Values estimated by a neural network for materials that may not exist:

Sm-Ag-Sn compound SmAg5Sn (space group Pnma) by ML-r2SCAN (remark: 4f levels left out) -> predicted band gap 0.00 eV
CuB2O4 (space group P-1) by ML-r²SCAN+U -> predicted band gap 2.13 eV
HgZn2In4Se9 (space group P1) by ML-r²SCAN+rVV10 -> predicted band gap 1.18 eV
Rb2K2Sr2Ti3Ta2O14F2 (space group Fmm2) by ML-r²SCAN+rVV10 -> predicted band gap 2.32 eV
Sr3Li3TaAl8Sb9N3 (space group P63/mmc) by ML-r2SCAN -> predicted band gap 0.42 eV
Sr14La3Ir7Pd7O46 (space group C2/c) by ML-r2SCAN -> predicted band gap 0.00 eV
lanthanum magnesium oxide (La2Mg36O39) (space group P-4m2) by ML-r²SCAN+U+rVV10 -> predicted band gap 3.02 eV
Hf2GeN4 (space group C2/m) by ML-r2SCAN -> predicted band gap 1.39 eV